Calculated results with some random noise added

approximate DFT-HSE06 gives N_O–Vac_O in HfO2 [Pca2_1] (remark: the host may rearrange around N_O–v_O(+7); N_O–v_O(+7) may not be converged; N_O–v_O(+6) may not be converged; a level of N_O–v_O may be missing) an E(+7/+6) - E_VBM of 0.3 eV.

approximate DFT-HSE06 gives vanadium migration by the interstitial mechanism in SiC [F-43m] (3C, charge 0, unpaired electrons: 5) (remark: In r2SCAN, at the highest saddle, a mostly filled level lies 0.13 eV above the host's conduction edge, so with that method's gap the defect may not hold this charge there; If the spin changes on the way, to 3 unpaired electrons, the barrier in r2SCAN could be as low as 2.88 eV; If the spin changes on the way, to 3 unpaired electrons, the barrier in HSE06 could be as low as 2.90 eV; If the spin changes on the way, to 1 unpaired electrons, the barrier in r2SCAN in the smaller cell could be as low as 3.09 eV) an E_mig for 3D diffusion of 3.98 eV.

approximate DFT-HSE06 predicts that Si_Al–H_i in θ-Al2O3 (remark: at or just beyond a band edge in HSE06) has an E(0/-2) - E_VBM of 6.98 eV.